Surrogate-model predictions

1. P63/mmc NiSb(10-11) on R-3m RbHoSe2(0001): estimated r²SCAN+rVV10 (remark: this method failed a lab check: work of separation) work of interfacial separation 0.37 J m⁻²
2. cubic TiC(100)/rutile RuO2(100) junction: estimated r²SCAN+rVV10 work of interfacial separation 2.49 J m⁻²
3. tetragonal Hf5Te4(110)/cubic TiW(110) [bcc (110)] junction: estimated r²SCAN+rVV10 work of interfacial separation 2.24 J m⁻²
4. P21/c Co2Al9(001) on I-42m Ag2ZnSnS4(001): estimated r²SCAN+rVV10 (remark: this method failed a lab check: work of separation) work of interfacial separation 1.35 J m⁻²
5. P-3m1 La2O2Se(01-11) on I4/mmm Ba2ZrO4(001): estimated r²SCAN+rVV10 work of interfacial separation 0.87 J m⁻²
6. CsCl-type NdZn(110)/cubic K2O(110) junction: estimated r²SCAN+rVV10 (remark: this method failed a lab check: work of separation) work of interfacial separation 1.39 J m⁻²
7. tetragonal TaTe4(110)/cubic KBr(110) junction: estimated r²SCAN+rVV10 (remark: this method failed a lab check: work of separation) work of interfacial separation 0.21 J m⁻²
8. tetragonal Ti5Se4(100)/trigonal NiTe2(0001) junction: estimated r²SCAN+rVV10 work of interfacial separation 0.53 J m⁻²